{"formula": "Ba3Y2Ni2PdO10", "sg": "C2/m", "xc": "ML-r²SCAN", "average linear thermal expansion coefficient at 300 K [ppm/°C]": 11.0}
{"formula": "magnesium molybdenum sulfide (MgMoS4)", "sg": "P-1, No. 2", "xc": "ML-r2SCAN, quasi-harmonic to first order", "mean linear thermal expansion coefficient at 300 K from r2SCAN [ppm/°C]": 17.4}
{"formula": "Ba2SrMgSi2O8", "sg": "P-3m1, No. 164", "xc": "ML-r2SCAN, quasi-harmonic to first order", "mean linear thermal expansion coefficient at 300 K from r2SCAN [ppm/°C]": 11.8}
{"formula": "Na2SnSe2S", "sg": "C2/m, No. 12", "xc": "ML-r2SCAN+rVV10, quasi-harmonic to first order", "mean linear thermal expansion coefficient at 300 K from r2SCAN [ppm/°C]": 24.7}
{"formula": "calcium hafnium oxide (Ca2HfO4)", "sg": "Pbam, No. 55", "xc": "ML-r2SCAN, quasi-harmonic to first order", "mean linear thermal expansion coefficient at 300 K from r2SCAN [ppm/°C]": 10.0}
{"formula": "Y3Pd8In intermetallic", "sg": "R3m, No. 160", "xc": "ML-r2SCAN, quasi-harmonic to first order", "mean linear thermal expansion coefficient at 300 K from r2SCAN [ppm/°C]": 12.8}
{"formula": "calcium iron oxide (CaFeO2)", "sg": "Cmcm, No. 63", "xc": "ML-r2SCAN+U", "average linear thermal expansion coefficient at 300 K [ppm/°C]": 11.1}
{"formula": "LuNO4", "sg": "C2/c", "xc": "ML-r²SCAN", "average linear thermal expansion coefficient at 300 K [ppm/°C]": 13.9}